Crystal & Space group & Theory & Distance to the next conduction band of its spin [eV] \\
\hline
Ti2FeGaO6 & P1 & ML-r2SCAN+U & 0.05 \\